Surrogate-model predictions

Within ML-estimated r²SCAN+rVV10, Pd(001) bonded to Y-terminated YB2(11−21) (remark: this method has passed no lab check, and failed one on pairs that react) is found to have a work of separation (WoS) of 3.7 J/m^2.
an Y2BiO2(001) (I4/mmm)/Nb4AlC3(0001) (P6_3/mmc) junction was studied in ML-estimated r²SCAN+rVV10, where its work of interfacial separation equals 2.9 J/m^2.
Fm-3m Pd(100) on I4/m Ti5Se4(110) was studied in ML-estimated r²SCAN+rVV10, where its work of interfacial separation equals 2.5 J/m^2.
Within ML-estimated r²SCAN+rVV10, P63/mcm Zr5Si3(10-10) on I4/mmm ZrAl3(001) is found to have a work of interfacial separation of 3.4 J/m^2.